README: all listed values are machine-learned estimates of what the stated method would give and should not be cited as calculations or measurements. Some random noise has been added.

The surrogate HSE06 prediction for the binding energy (positive if they attract) (between neutral defects) of the Ga-Si pair (Ga_Ge–Si_Ge) in diamond-cubic Ge (Fd-3m, No. 227) is 0.13 eV.
In this work, the E_bind (positive = bound) for neutral pair from neutral constituents for an Au substitutional next to an Au interstitial defect in silicon-I at the surrogate HSE06 level is about 0.93 eV.
Density functional theory with surrogate HSE06 puts the total binding energy (fully separated minus clustered, neutral charge states throughout) for a vacant site bordered by three Bi and one Se in substitutional positions in diamond cubic Si at 7.9 eV.
For the binding energy (positive if they attract) (between neutral defects) for Cu on a lattice site adjacent to a W interstitial (Cu<sub>Ge</sub>–W<sub>i</sub>) in Ge, the surrogate HSE06 value is 2.1 eV.
In the surrogate HSE06 description of the defect in diamond-cubic Ge (Fd-3m) made by adding one Zn atom in an interstitial position to the N4V cluster, the interstitial trapping energy (energy before capture minus energy after, neutral charge states throughout) is 1.9 eV.
With surrogate HSE06, the cluster binding energy (isolated neutral vacancy and dopants minus the neutral cluster) for a vacant site bordered by one Al and three Te in substitutional positions in diamond cubic Si (No. 227) is about 9.4 eV.
With the surrogate HSE06 functional, the interstitial-to-cluster binding energy for an extra Pt atom between lattice sites bound to a dopant-vacancy complex of composition Sn3V in Si (remark: all defects neutral) works out to 2.6 eV.
Question: For a cluster of one B substituted next to a vacancy in Si-I after capturing Ni at an interstitial site, what is the trap binding energy (last interstitial only, all species neutral, positive if trapped) in surrogate HSE06? Answer: 3.4 eV.
